Machine-learning estimates, not calculations

A copper–niobium defect pair (Cu_{W}–Nb_{W}) in 2H-WSe2 [P6_3/mmc, No. 194] was studied in ML-estimated HSE06, where its binding energy (positive if they attract) (Fermi level at the valence band's top) equals 0.48 eV. Within ML-HSE06, a beryllium–hafnium defect pair (Be_{Sn}–Hf_{Sn}) in alpha-SnO is found to have a binding energy (positive if they attract) (Fermi level at the valence band's top) of 0.15 eV. Within surrogate HSE06, a germanium–platinum defect pair (Ge_{Si}–Pt_{Si}) in diamond cubic Si is found to have a binding energy (positive if they attract) (Ge_Si(0) + Pt_Si(+2) → Ge_Si–Pt_Si(+2)) of 0.01 eV. Within surrogate HSE06, a zinc–vacancy defect pair (Zn_{Zr}–V_{Hf}) in hafnium zirconium oxide (HfZrO4) [Pc, No. 7] (ordered mixed crystal) is found to have a binding energy (positive if they attract) (Zn_Zr(-2) + v_Hf(0) → Zn_Zr–v_Hf(-2)) of 0.79 eV. A cobalt–silicon defect pair (Co_{Si}–Si_{C}) in 4H-SiC [P6_3mc, No. 186] was studied in ML-HSE06, where its binding energy (positive if they attract) (between neutral defects) equals 1.19 eV. Within estimated HSE06, an oxygen–carbon defect pair (O_{C}–C_{i}) in cubic diamond (C) is found to have a binding energy (positive if they attract) (O_C(+1) + C_i(+1) → O_C–C_i(+2)) of 3.81 eV. Within ML-predicted HSE06, C on As's site next to Ti on Ga's site in zinc-blende GaAs [F-43m] is found to have a binding energy (positive if they attract) (Fermi level at mid-gap) of 0.37 eV. Sn on Cu's site next to Ti on Cu's site in Cu2O [Pn-3m] was studied in estimated HSE06, where its binding energy (positive if they attract) (Sn_Cu(+1) + Ti_Cu(+1) → Sn_Cu–Ti_Cu(+2)) equals -0.37 eV. Within estimated HSE06, a nitrogen–manganese defect pair (N_{O}–Mn_{i}) in monoclinic ZrO2 [P2_1/c, No. 14] is found to have a binding energy (positive if they attract) (Fermi level at the conduction band's bottom) of 0 eV. Ge on Si's site next to Zn on Si's site in β-Si3N4 [P63/m] was studied in ML-predicted HSE06, where its binding energy (positive if they attract) (Ge_Si(-2) + Zn_Si(-2) → Ge_Si–Zn_Si(-4)) equals -1.45 eV. A boron–lithium defect pair (B_{Hf}–Li_{i}) in monoclinic HfO2 was studied in ML-predicted HSE06, where its binding energy (positive if they attract) (B_Hf(0) + Li_i(+1) → B_Hf–Li_i(+1)) equals 1.29 eV. A carbon–niobium defect pair (C_{O}–Nb_{Al}) in sapphire (Al2O3) was studied in ML-estimated HSE06, where its binding energy (positive if they attract) (between neutral defects) equals 4 eV. A sodium–nickel defect pair (Na_{Ga}–Ni_{i}) in wurtzite GaN [P6_3mc, No. 186] was studied in ML-predicted HSE06, where its binding energy (positive if they attract) (Fermi level at mid-gap) equals 2.06 eV. Within ML-predicted HSE06, a nitrogen–sulfur defect pair (N_{O}–S_{O}) in bixbyite In2O3 is found to have a binding energy (positive if they attract) (Fermi level at mid-gap) of 1.3 eV. Within estimated HSE06, a lanthanum–rhenium defect pair (La_{Ga}–Re_{Ga}) in zinc-blende GaP [F-43m, No. 216] is found to have a binding energy (positive if they attract) (La_Ga(0) + Re_Ga(+2) → La_Ga–Re_Ga(+2)) of 0.23 eV. Within surrogate HSE06, a tantalum–chromium defect pair (Ta_{Ca}–Cr_{i}) in alpha-CaF2 is found to have a binding energy (positive if they attract) (between neutral defects) of 1.36 eV. A hafnium–chlorine defect pair (Hf_{Zn}–Cl_{i}) in wurtzite ZnO was studied in ML-estimated HSE06, where its binding energy (positive if they attract) (Fermi level at the valence band's top) equals -0.93 eV. Within ML-HSE06, a potassium–vacancy defect pair (K_{Si}–V_{Si}) in alpha-quartz SiO2 is found to have a binding energy (positive if they attract) (between neutral defects) of 5.04 eV. An oxygen–hydrogen defect pair (O_{Si}–H_{i}) in zinc-blende SiGe [F-43m, No. 216] (ordered mixed crystal) was studied in ML-predicted HSE06, where its binding energy (positive if they attract) (between neutral defects) equals 1.86 eV. Within ML-HSE06, B on Mg's site next to C on O's site in MgO [Fm-3m] is found to have a binding energy (positive if they attract) (Fermi level at the conduction band's bottom) of 2.34 eV. A carbon–gallium defect pair (C_{In}–Ga_{P}) in zinc-blende InP was studied in ML-HSE06, where its binding energy (positive if they attract) (C_In(+1) + Ga_P(+2) → C_In–Ga_P(+3)) equals 1.26 eV. Within estimated HSE06, a fluorine–vacancy defect pair (F_{As}–V_{As}) in CuAu-I ordered InGaAs2 [P-4m2, No. 115] (ordered mixed crystal) is found to have a binding energy (positive if they attract) (between neutral defects) of 0.53 eV. A chlorine–sodium defect pair (Cl_{N}–Na_{i}) in 2H-AlN was studied in ML-estimated HSE06, where its binding energy (positive if they attract) (Cl_N(0) + Na_i(+1) + e⁻ → Cl_N–Na_i(0)) equals 0.99 eV. A hafnium–nickel defect pair (Hf_{Ga}–Ni_{i}) in β-Ga2O3 [C2/m, No. 12] was studied in ML-predicted HSE06, where its binding energy (positive if they attract) (between neutral defects) equals 0.05 eV.